compound, space group, system, method, ionization potential [eV]
F₇SnY(100), #14, from the bulk band edges, ML-HSE06, 12.0
AuSeO₄·5H₂O(011), #2, from the bulk band edges, ML-HSE06, 7.8
AlB₂O₆Sc(101̄1), #148, from the bulk band edges, ML-HSE06, 9.2
CeCr4Si3O12, Ama2, "(311) surface, from the bulk band edges", ML-HSE06, 5.6
CuO₂Pd(110), #98, from the bulk band edges, ML-HSE06, 6.2
BaFeTaO6, P312, "(0001) surface, from the bulk band edges", ML-HSE06, 4.8
Mg₂NNbO₃(100), #63, from the bulk band edges, ML-r2SCAN, 5.4
BiMg₂O₆Ta(0001), #146, from the bulk band edges, ML-HSE06, 5.3
InLi₅S₄(001), #59, from the bulk band edges, ML-r2SCAN+rVV10, 5.5
InO₂(101), #58, from the bulk band edges, ML-r2SCAN, 6.4
C₆H₈HgO₄(010), #15, from the bulk band edges, ML-r2SCAN+rVV10, 6.5
AgMn2InS4, I-42m, "(001) surface, from the bulk band edges", ML-HSE06, 7.4